Machine-learned estimates follow: all values approximate what the named method would give, and none is a calculation or measurement. Some random noise has been added.

Question: For a complex of Ta on a host lattice site and Ru at an interstitial site at nearest-neighbour separation in Si (Fd-3m), what is the pair binding strength (energy by which the neutral pair lies below its separate neutral constituents) in ML-predicted HSE06? Answer: about 2.1 eV.
What does ML-predicted r2SCAN give for the segregation energy (best interface site versus semiconductor bulk, negative values favour pile-up) of interstitial Cl placed at the amorphous Ta0.6Si0.4O2.3-on-Si(001) interface (remark: an idealized interface; a learned potential made the glass)? -3.45 eV.
The ML-predicted HSE06 neutral-pair binding energy for a single Li interstitial with interstitial Zn as its nearest neighbour in zircon, ZrSiO4 is 0.4 eV.
According to ML-predicted r2SCAN, the relaxed separation energy per unit area for W(110)/Si-ended CoSi(111) (FeSi structure) with 9.0 atoms of N per square nanometre between film and substrate (remark: not checked against measurements) equals 2.0 J/m².
Next is the Mo interstitial adjacent to the Br-on-C substitution in SiC (P63mc), where ML-predicted HSE06 puts the complex binding energy (sum of the two neutral formation energies minus that of the neutral pair) at 1.32 eV.
In the case of VC(001) (rock salt structure) covered first with 9.1 N atoms per square nanometre and then with NiAl(110) (remark: not checked against measurements), the relaxed separation work from ML-predicted r2SCAN is 1.0 J/m².
Applied to In substituting for Si at the interface of Sr5Ge3 on Si(110) (remark: an idealized interface), ML-predicted r2SCAN gives the segregation energy (dopant energy at the best interface site minus that inside the semiconductor) as about -1.5 eV.
The ML-predicted r2SCAN+rVV10 data give the relaxed work of separation (impurity left on the energetically preferred surface) for an overlayer of CuAu(101) on Zr-ended ZrB2(0001) (aluminium diboride structure) with N impurities at 9.0e14 cm⁻² at the buried interface (remark: this method has passed no lab check, and failed one on pairs that react) as about 1.9 J/m2.
System: substitutional Cu on the W site with O at an interstitial site as its nearest neighbour in bulk 2H-WS2; functional: ML-predicted HSE06; neutral-pair binding energy (positive when the pair is more stable than its separate neutral parts): about 0.7 eV.
The table lists the ML-predicted r2SCAN dopant segregation energy for an interface between Co and Ge(110) containing the Sc_i defect (remark: an idealized interface) as -3.8 eV.
In ML-predicted HSE06, the defect-pair binding energy associated with an interstitial Ni atom adjacent to Hf substituting for Si in SiGe (F-43m) (remark: all defects neutral) is about 0.6 eV.
Note on the Sc5Si3 (Mn5Si3 type)/Ge(001) interface with the Zn_Ge substitutional defect (remark: an idealized interface): interfacial segregation energy with ML-predicted r2SCAN is -1.4 eV.
The ML-predicted r2SCAN+rVV10 functional places the relaxed work of separation (cost per unit area of detaching the film, with the impurity on the more favourable face) for an overlayer of Au(001) on Sc2O3(110) (bixbyite structure) with 7.3e14 atoms/cm² of O at the buried interface (remark: this method failed a lab check: a work of adhesion's change between two substrates) at 1.4 J/m².
The entry for the nearest-neighbour pair of one Cd atom in place of a host Si atom and Co at a site normally held by Si in silicon records the ML-predicted HSE06 neutral-state binding energy as 0.8 eV.
With ML-predicted r2SCAN, the film-substrate work of separation (including relaxation, with the impurity remaining on the surface where it is more stable) for NbO(110) (niobium monoxide structure) covered first with 2.7 atoms of H per square nanometre and then with Cr(110) (remark: not checked against measurements) is 3.3 J/m².
Based on ML-predicted r2SCAN+rVV10, the interfacial work of separation (both surfaces relaxed, impurity retained by the one that binds it more strongly) for the Cu(001)/rock salt-type ZrN(001) interface with F at an areal density of 6.0 nm^-2 (remark: this method has passed no lab check, and failed one on pairs that react) is estimated at 0.78 J/m2.
For a system consisting of Yb on Si(110) with Ge on the Si sublattice at the interface (remark: an idealized interface), the ML-predicted r2SCAN bulk-to-interface transfer energy (dopant energy at the best interface site minus that in the semiconductor) is -0.4 eV.
The ML-predicted HSE06 data give the pair binding energy (energy of the isolated neutral defects minus that of the neutral pair) for the nearest-neighbour pair of the Pd_i defect and a single Hf interstitial in silicon as 1.1 eV.
